| compound | symmetry | case | method | remark | result |
|---|---|---|---|---|---|
| cubic Tl$_{2}$PbO$_{4}$ | Fd-3m | substitutional aluminum impurity at the lead site | ML-r²SCAN with HSE06 band edges | further charges may be stable | (0/-1) defect level above the top of the valence band 1.70 eV |
| rhombohedral Ni$_{3}$Be$_{2}$Ge$_{2}$ | R-3m | - | ML-DFT (r2SCAN) | - | r2SCAN plasma frequency 5.54 eV |
| rhombohedral MgHfO$_{3}$ (0001) surface | R-3 | - | ML-r²SCAN+U | - | ionisation energy 6.11 eV |
| crystalline Hf$_{3}$TiN$_{4}$–HfSiO$_{4}$ interface | - | - | ML-DFT (r2SCAN) | a learned potential made the glass; this method failed a lab check | metal gate effective work function 4.89 eV |
| monoclinic K$_{2}$PtIn$_{2}$O$_{6}$ | C2/m | - | ML-DFT (r2SCAN) | - | bulk modulus K 83 GPa |
| monoclinic H$_{6}$C$_{8}$N$_{2}$O$_{3}$F$_{2}$ | P2$_{1}$ | - | ML-r²SCAN+rVV10 | - | formation energy -0.40 eV per atom |
| orthorhombic Ca$_{3}$Ga$_{2}$N$_{4}$ | P2$_{1}$2$_{1}$2$_{1}$ | - | ML-TASK | - | predicted E$_{gap}$ 3.38 eV |
| amorphous 64Al$_{2}$O$_{3}$·36La$_{2}$O$_{3}$ | - | - | ML-r²SCAN with HSE06's shift | a learned potential made the glass; this method failed a lab check | predicted Tauc bandgap E$_{g}$ 5.91 eV |
| monoclinic BeP$_{2}$ (110) with a hexagonal C (0001) overlayer | - | - | ML-r²SCAN+rVV10 | this method failed a lab check | W$_{sep}$ 0.26 J/m2 |
| cubic Ti$_{5}$Mn$_{10}$Se$_{12}$S$_{8}$ | I-43m | - | ML-DFT (r2SCAN) | - | predicted E$_{gap}$ 0.80 eV |
| monoclinic Ba$_{15}$YZr$_{4}$Ti$_{12}$O$_{48}$ | Cm | - | ML-DFT (r2SCAN) | - | elastic shear modulus 83 GPa |
| GaSnF7 | C2221 | neutral F vacancy, F-rich | ML-r²SCAN+U | - | formation energy E$_{f}$ 4.43 eV |
| cubic KBr (110) deposited on monoclinic As$_{2}$Te$_{3}$ (001) | - | - | ML-r²SCAN+rVV10 with HSE06 band edges | - | band offset VBM(KBr) − VBM(As$_{2}$Te$_{3}$) -2.08 eV |
| hexagonal CdS (11-20) with a monoclinic Pt$_{6}$Si$_{5}$ (001) overlayer | - | - | ML-r²SCAN+rVV10 | this method failed a lab check | W$_{sep}$ 1.23 J/m2 |
| LaGaO$_{3}$/PbTiO$_{3}$ heterojunction grown on YSc$_{0.25}$In$_{0.75}$O$_{3}$(001) | - | - | an ML model of a dielectric-dependent hybrid with spin–orbit coupling | this method failed a lab check | band offset CBM(PbTiO$_{3}$) − CBM(LaGaO$_{3}$) -1.96 eV |
| fcc Ag | - | dilute In impurity | ML-DFT (r2SCAN) | - | enthalpy of solution from the pure element -0.28 eV |
| ScPd2In | Fm-3m | - | ML-DFT (r2SCAN) | without LO-TO splitting | maximum zone-center phonon frequency (no LO-TO splitting) 201 cm⁻¹ |
| monoclinic SrSi$_{2}$O$_{2}$N$_{2}$ | P2$_{1}$/c | - | ML-hybrid DFT (HSE06) | - | predicted E$_{gap}$ 5.19 eV |
| CsRb2PtO4 | Immm | - | ML-DFT (r2SCAN) | - | static ε$_{r}$ 9.3 |
| amorphous 76.1SiO$_{2}$·8.7B$_{2}$O$_{3}$·15.2ZrO$_{2}$ | - | - | ML-r²SCAN+rVV10 | a learned potential made the glass | E-modulus 58 GPa |
| monoclinic V$_{6}$Ge$_{2}$H$_{9}$PbO$_{21}$ | Cm | - | ML-DFT (r2SCAN) | - | bulk modulus K 89 GPa |
| monoclinic MgGe(PO$_{4}$)$_{2}$ | C2/m | - | ML-DFT (r2SCAN) | - | effective mass of holes 1.99 mₑ |
| orthorhombic AgScSnTe$_{3}$ | Cmcm | - | ML-r²SCAN+rVV10 | without LO-TO splitting | maximum zone-center phonon frequency (no LO-TO splitting) 202 cm⁻¹ |
| Fm-3m Li2Se(111) on Fm-3m SrF2(111), fit 2 | - | - | ML-r²SCAN+rVV10 with HSE06 band edges | - | band offset VBM(Li$_{2}$Se) − VBM(SrF$_{2}$) 4.80 eV |
| orthorhombic P (010) deposited on orthorhombic Bi$_{2}$TeO$_{6}$ (010) | - | - | ML-r²SCAN+rVV10 with HSE06 band edges | - | band offset VBM(P) − VBM(Bi$_{2}$TeO$_{6}$) 2.60 eV |
| Pb2ZrTiO6 | I4mm | Bi on Pb's site | an ML model of the study of a defect (r²SCAN, against HSE06's band edges) | further charges may be stable | formation energy of the defect with the Fermi level at mid-gap, under growth conditions that favour it -0.12 eV |
| monoclinic Nd$_{7}$Mn$_{7}$Nb$_{2}$Br$_{7}$O$_{33}$ | Cm | missing bromine atom | ML-DD-RSH-CAM | further charges may be stable; 4f levels left out | (+1/0) defect level above the top of the valence band 2.03 eV |
| amorphous 71.4SiO$_{2}$·19Al$_{2}$O$_{3}$·9.5CaO | - | - | ML-DFT (r2SCAN) | a learned potential made the glass | zero-frequency dielectric constant 5.49 |
| monoclinic AgTeO$_{4}$ | P2$_{1}$/c | - | ML-DFT (r2SCAN) | - | ion-clamped dielectric constant (r²SCAN) 8.6 |
| KNaPrVO5 | P4/nmm | at 300 K | ML-DFT (r2SCAN) | - | isotopically pure lattice thermal conductivity 2.42 W m-1 K-1 |
| trigonal LiMg$_{4}$Cd$_{4}$ | P-3m1 | - | ML-DFT (r2SCAN) | - | elastic shear modulus 20.4 GPa |
| single-layer GeS supported on V (110) | - | - | ML-r²SCAN+rVV10 with HSE06 band edges | this method failed a lab check | n-type barrier height 1.19 eV |